Output of a DFT surrogate for materials that may not exist (not calculations).

- trivanadium silicide (space group #223): ML-DFT-r2SCAN electrical resistivity at 300 K 101 μΩ cm
- CoPdSb2 (space group P-3m1): ML-DFT-r2SCAN electrical resistivity at 300 K 13.8 μΩ cm
- Y2CoSi8 (space group P4/mmm): ML-DFT-r2SCAN electrical resistivity at 300 K 27.7 μΩ cm
- Pd$_{3}$Se$_{12}$Ta$_{4}$ (space group #12): ML-DFT-r2SCAN electrical resistivity at 300 K 156 μΩ cm
- Hf6MgTi12In2Sb6 (space group I-42d): ML-PBEsol+SOC electrical resistivity at 300 K 118 μΩ cm
- Au$_{2}$K (space group #15): ML-DFT-PBEsol electrical resistivity at 300 K 18.1 μΩ cm
- Cu$_{5}$Ga$_{3}$Pt$_{3}$Si$_{9}$Y (space group #160): ML-DFT-r2SCAN electrical resistivity at 300 K 27.3 μΩ cm
- InN$_{5}$Sc$_{5}$ (space group #123): ML-DFT-r2SCAN electrical resistivity at 300 K 24.1 μΩ cm